{"compound": "amorphous (Al2O3)0.701(Ta2O5)0.084(La2O3)0.084(HfO2)0.131", "method": "ML-r2SCAN", "remark": "a learned potential made the glass", "static k value": 12}
{"compound": "RbMoF4", "space_group": "P21/c, No. 14", "system": "F_i diffusion, ion charge: -1, path: the easiest", "method": "ML-r2SCAN on a learned potential's paths", "E_mig [eV]": 0.3}
{"compound": "Ti2MnFe2Si", "space_group": "Imm2, No. 44", "method": "ML-r2SCAN", "estimated band-gap energy [eV]": 0.0}
{"compound": "Li2Mo3S4", "space_group": "P1, No. 1", "method": "ML-r2SCAN", "bulk modulus [GPa]": 68}
{"compound": "Zn", "space_group": "Fm-3m, No. 225", "system": "isolated Ge impurity", "method": "ML-r2SCAN", "enthalpy of dissolution of the solute from its elemental form [eV]": 0.7}
{"compound": "Ag", "space_group": "Fm-3m", "system": "dilute Rh solute", "method": "ML-r2SCAN", "enthalpy of dissolution of the solute from its elemental form [eV]": 0.8}
{"compound": "tetragonal Sr2Nb5O9 (001)/hexagonal gallium nitride (11-20)", "method": "ML-r2SCAN+rVV10", "remark": "this method failed a lab check", "work per unit area to separate the interface into two free surfaces [J m⁻²]": 1.8}
{"compound": "amorphous Al67Mg25Y8 oxide", "method": "ML-r2SCAN+rVV10", "remark": "a learned potential made the glass", "formation energy per atom [eV/atom]": -3.2}
{"compound": "Cu4Ge3Sb4Se10", "space_group": "Cc, No. 9", "method": "ML-r2SCAN+rVV10", "bulk modulus [GPa]": 40}
{"compound": "cubic Ti3AlC (100)/monoclinic Cu2SiSe3 (010)", "method": "ML-r2SCAN+rVV10", "remark": "this method failed a lab check", "work per unit area to separate the interface into two free surfaces [J m⁻²]": 2.2}
{"compound": "K2AgCaBr5", "space_group": "Cmc21", "method": "ML-r2SCAN+rVV10", "hole effective mass [mₑ]": 2.8}
{"compound": "Cs2WOF5", "space_group": "Pbam, No. 55", "method": "ML-r2SCAN+U", "estimated band-gap energy [eV]": 2.7}
{"compound": "ScIr2 on InGaAs2(001)", "method": "ML-r2SCAN", "specific interfacial energy [J m⁻²]": 0.4}
{"compound": "CdGeP2", "space_group": "I-42d, No. 122", "system": "neutral v_Cd center, Cd-rich", "method": "ML-r2SCAN+rVV10", "formation energy [eV]": 2.8}
{"compound": "MnGe4Se5", "space_group": "I4", "system": "Se on Mn's site, in the growth that favours it most", "method": "ML-r2SCAN with HSE06 band edges", "remark": "further charges may be stable", "defect formation energy E^f for a mid-gap Fermi level [eV]": 1.2}
{"compound": "Li2AlF5", "space_group": "Cmcm, No. 63", "system": "v_F center", "method": "ML-r2SCAN with HSE06 band edges", "remark": "further charges may be stable", "(0/-1) level relative to the valence band maximum [eV]": 8.2}
{"compound": "Cd5Ni5Se6S4", "space_group": "Cmcm, No. 63", "system": "Se_i center, in the growth that favours it most", "method": "ML-r2SCAN+rVV10 with HSE06 band edges", "remark": "further charges may be stable", "defect formation energy E^f for a mid-gap Fermi level [eV]": 1.3}
{"compound": "two-layer MnBr2", "method": "ML-r2SCAN+rVV10", "remark": "this method failed a lab check", "energy per unit area required to separate the layers [J m⁻²]": 0.20}
{"compound": "Sc4Zr3O12", "space_group": "R-3, No. 148", "system": "neutral v_O center, O-rich", "method": "ML-r2SCAN", "formation energy [eV]": 6.4}
{"compound": "amorphous Si49W19Zr17Sr15 oxide", "method": "ML-r2SCAN+rVV10", "remark": "a learned potential made the glass", "mass per unit volume [g/cm³]": 4.0}
{"compound": "LiBaSb", "space_group": "Pnma, No. 62", "method": "ML-r2SCANh", "remark": "without LO-TO splitting", "ω_max(Γ) [cm-1]": 318}
{"compound": "ZnCdSe (Zn fraction 0.6875)/Cd0.0625Mg0.9375S0.8125Se0.1875 heterojunction on InP(110)", "method": "ML-HSE06 + spin-orbit coupling", "remark": "this method failed a lab check", "electron barrier from the first layer into the second layer [eV]": 0.8}
{"compound": "K2LiF3", "space_group": "C2/m", "method": "ML-r2SCAN", "hole effective mass [mₑ]": 9}
{"compound": "HfTeO5", "space_group": "C2/c, No. 15", "method": "ML-r2SCAN", "ion-clamped dielectric constant (r²SCAN)": 4.1}
{"compound": "C7H12N2O6", "space_group": "P21", "method": "ML-DD-r2SCANH with spin-orbit coupling", "estimated band-gap energy [eV]": 8.0}
{"compound": "Ti2Mn2C3(11-20) surface", "space_group": "R-3m, No. 166", "method": "ML-r2SCAN", "E_vac − E_F [eV]": 4.1}
{"compound": "W2Te3", "space_group": "P21/m, No. 11", "method": "ML-r2SCAN+rVV10", "estimated band-gap energy [eV]": 0.0}
{"compound": "calcium stannate/BaSn0.25Ti0.75O3 heterojunction on SrZr0.5Sn0.5O3(001)", "method": "an ML model of a dielectric-dependent hybrid + spin-orbit coupling", "remark": "this method failed a lab check", "electron barrier from the first layer into the second layer [eV]": -0.3}
{"compound": "Zn2LaIO6", "space_group": "I4/m", "method": "ML-HSE06", "estimated band-gap energy [eV]": 3.2}
{"compound": "InSn2Sb", "space_group": "Pmmn, No. 59", "system": "neutral v_In center, In-rich", "method": "ML-r2SCAN", "formation energy [eV]": 1.0}
{"compound": "cubic rhodium (100)/indium monoselenide (0001) [P63/mmc] stack", "method": "ML-r2SCAN+rVV10 with HSE06 band edges", "remark": "this method failed a lab check", "φ_Bn [eV]": 0.3}
{"compound": "UTaTi2Si2(111) surface", "space_group": "Fddd, No. 70", "method": "ML-r2SCAN", "E_vac − E_F [eV]": 3.5}